Estimates for ideal, clean interfaces

{"compound": "TaS2(0001)/BaCu2O2(001)", "method": "ML-predicted r2SCAN+rVV10", "remark": "this method failed a lab check: work of separation", "W_sep [J m⁻²]": 1.09}
{"compound": "R-3c Zr3O(10-11) on R-3m RbLuSe2(10-14)", "method": "ML-predicted r2SCAN+rVV10", "remark": "this method failed a lab check: work of separation", "W_sep [J m⁻²]": 0.87}
{"compound": "Nb3Au(100)/Sb2Te3(0001)", "method": "ML-predicted r2SCAN+rVV10", "remark": "this method failed a lab check: work of separation", "W_sep [J m⁻²]": 2.37}
{"compound": "Ta2Ni(110)/Y5Si3(0001)", "method": "ML-predicted r2SCAN+rVV10", "W_sep [J m⁻²]": 3.71}
{"compound": "ZnAl2Se4(001)/Si3Ge(110) [diamond structure (100)]", "method": "ML-predicted r2SCAN+rVV10", "W_sep [J m⁻²]": 1.79}
{"compound": "BaNb7O9(001)/NiAs(10-11)", "method": "ML-predicted r2SCAN+rVV10", "W_sep [J m⁻²]": 1.21}
{"compound": "YSi(111)/AgYTe2(100)", "method": "ML-predicted r2SCAN+rVV10", "remark": "this method failed a lab check: work of separation", "W_sep [J m⁻²]": 0.96}
{"compound": "P63/mmc Nb4AlC3(0001) on Fddd TiSi2(001)", "method": "ML-predicted r2SCAN+rVV10", "W_sep [J m⁻²]": 4.35}
{"compound": "hexagonal C(0001)/Hf(10-11)", "method": "ML-predicted r2SCAN+rVV10", "W_sep [J m⁻²]": 1.26}
{"compound": "Fd-3m Si(110) on I41/a BaWO4(001)", "method": "ML-predicted r2SCAN+rVV10", "W_sep [J m⁻²]": 0.96}
{"compound": "Pnma PtGe(001) on Ibam V6Si5(110)", "method": "ML-predicted r2SCAN+rVV10", "W_sep [J m⁻²]": 2.83}
{"compound": "Cu(100)/CuCl(111)A", "method": "ML-predicted r2SCAN+rVV10", "remark": "this method failed a lab check: work of separation", "W_sep [J m⁻²]": 0.57}
{"compound": "RuAl(100)/Pt2Si(101)", "method": "ML-predicted r2SCAN+rVV10", "W_sep [J m⁻²]": 3.95}
{"compound": "NbAs(103)/Nb5B6(010)", "method": "ML-predicted r2SCAN+rVV10", "W_sep [J m⁻²]": 3.96}
{"compound": "CuAu(101) on KMgF3(110)", "method": "ML-predicted r2SCAN+rVV10", "remark": "this method failed a lab check: a work of adhesion's change between two substrates", "W_sep [J m⁻²]": 0.47}
{"compound": "PrPt2(111)/CuAl2(110)", "method": "ML-predicted r2SCAN+rVV10", "W_sep [J m⁻²]": 3.15}